Surrogate-model predictions

crystal  space group  system  method  binding energy Eb ((V_Hf–V_Hf)⁴⁻ from V_Hf²⁻ + V_Hf²⁻, energy released on pairing) [eV]
o-hafnium oxide  Pca2_1, No. 29  vacancy on the hafnium sublattice next to a vacancy on the hafnium sublattice  ML-predicted hybrid DFT (HSE06)  0.9